According to ML-r²SCAN, the (10-10) surface of O3Zn2Sn (P-3m1) has an E$_{surf}$ of 0.53 J m-2.
At the ML-r²SCAN level, Bi$_6$WO$_{12}$ (R-3) shows a r2SCAN-BTE orientationally averaged lattice thermal conductivity at 300 K in the isotopically pure limit of 1.88 W/m·K.
At the ML-r²SCAN level, AlZnInS$_4$ (P4mm) (at 300 K) shows a κ$_{lat}$ without phonon-isotope scattering of 7.6 W/m·K.
At the ML-r²SCAN level, Ti3CdC2 (P63/mmc) shows a compression modulus of 146 GPa.